Estimated by a model fitted to DFT

compound & functional & work of interfacial separation [J/m2] \\
\hline
Fm-3m Co(111) on Fm-3m ThGe(100) & surrogate r2SCAN+rVV10 & 3.1 \\